Crystal; Symmetry; Theory; Result
Mn2PtAl; P21212; ML-r2SCAN; E(lowest non-FM order) − E(FM) -124 meV per magnetic atom
MgHf₄(PO₄)₆; No. 148; ML-r2SCAN; energy offset of the second conduction band from the first 0.0 eV